Estimates for ideal, clean interfaces

estimated r2SCAN+rVV10 gives cubic Ti₂C (111) on a fcc Ac (111) substrate a work of separation of 2.6 J/m².
estimated r2SCAN+rVV10 gives hexagonal ZrB₂ (10-11) on a rock-salt HgPo (100) substrate a work of separation of 1.9 J/m².
estimated r2SCAN+rVV10 predicts that hexagonal Zn (0001) on a B2 ErMg (100) substrate has a work of separation of 2.3 J/m².
estimated r2SCAN+rVV10 predicts that rutile RuO₂ (101) on a L12 ThRh₃ (110) substrate has a work of separation of 3.3 J/m².
estimated r2SCAN+rVV10 gives orthorhombic YSi (111) on an orthorhombic Ag₂SO₄ (011) substrate (remark: this method failed a lab check: work of separation) a work of separation of 1.7 J/m².
estimated r2SCAN+rVV10 gives I4/mmm NbPd3(112) on P63/mmc Hf(10-11) a work of separation of 4.3 J/m².
estimated r2SCAN+rVV10 predicts that C2/m CuNbO3(110) on P63/mmc WSe2(0001) has a work of separation of 0.4 J/m².
estimated r2SCAN+rVV10 predicts that cubic TiN (100) on a rocksaline MgMoN₂ (0001) substrate (remark: this method failed a lab check: work of separation) has a work of separation of 1.5 J/m².
estimated r2SCAN+rVV10 predicts that hexagonal Be (0001) on a monoclinic Pt₃Si (11-1) substrate has a work of separation of 3.6 J/m².
estimated r2SCAN+rVV10 predicts that tetragonal Ti₅Te₄ (100) on an orthorhombic TiGe₂ (111) substrate has a work of separation of 1.1 J/m².
estimated r2SCAN+rVV10 gives cubic LaNi₂ (111) on a fluorite-type NiSi₂ (111) substrate a work of separation of 2.6 J/m².
estimated r2SCAN+rVV10 gives Cmcm ZrSi(010) on P6/mmm HfB2(11-20) a work of separation of 3.4 J/m².
estimated r2SCAN+rVV10 predicts that rock-salt TbAs (100) on a cubic Pd₁₃Te₃ (100) substrate has a work of separation of 2.1 J/m².
estimated r2SCAN+rVV10 predicts that tetragonal AlInAs₂ (112) [zincblende (110)] on a cubic Ge (110) substrate has a work of separation of 2 J/m².
estimated r2SCAN+rVV10 predicts that P63/mmc Be(0001) on Fm-3m Al(111) has a work of separation of 2.2 J/m².
estimated r2SCAN+rVV10 gives Fm-3m ThN(111) on F-43m SiC(110) (remark: this method failed a lab check: work of separation) a work of separation of 3.6 J/m².
estimated r2SCAN+rVV10 predicts that tetragonal NbTe₄ (100) on a trigonal BaMg₂Bi₂ (10-11) substrate (remark: this method failed a lab check: work of separation) has a work of separation of 0.5 J/m².
estimated r2SCAN+rVV10 gives P42/mnm TaO2(100) on Immm Li2PdO2(001) (remark: this method failed a lab check: work of separation) a work of separation of 1.6 J/m².
estimated r2SCAN+rVV10 gives Pm-3m ScAl3(111) on Fm-3m Li2O(111) (remark: this method failed a lab check: work of separation) a work of separation of 0.7 J/m².
estimated r2SCAN+rVV10 predicts that fcc Pt (100) on an orthorhombic PtGe₂ (010) substrate has a work of separation of 3.7 J/m².
estimated r2SCAN+rVV10 predicts that monoclinic Te₂O₅ (001) on a wurtzite-derived Mg₂PN₃ (100) substrate has a work of separation of 1.1 J/m².
estimated r2SCAN+rVV10 predicts that cubic TiN (100) on a tetragonal AgLaOS (102) substrate (remark: this method failed a lab check: work of separation) has a work of separation of 1.2 J/m².
estimated r2SCAN+rVV10 gives Ima2 Ba2In2O5(100) on F-43m LiZnP(110) a work of separation of 1.8 J/m².
estimated r2SCAN+rVV10 predicts that Cmc21 Ge2ON2(010) on P63/mmc MoTe2(0001) has a work of separation of 0.3 J/m².